Neural-network predictions for real and hypothetical materials (not first-principles results)

Compound	Space group	Case	Theory	Remark	Result
stack of two AuAgBr4 monolayers	-	-	ML-r2SCAN+rVV10	this method failed a lab check	work of separation 0.25 J/m²
triclinic CaSi2O5	P-1, no. 2	substitutional N on the O site, under the most favorable growth conditions for the defect	ML-r2SCAN with HSE06 band edges	further charges may be stable	formation energy with Fermi level in mid gap 1.2 eV